Surrogate-model predictions for materials that may not exist

When a neutral O vacancy in Cu3FeO8TiZr (space group Cc) (O-rich conditions) is calculated with ML-r2SCAN+U, the formation energy E$_{f}$ is 2.81 eV.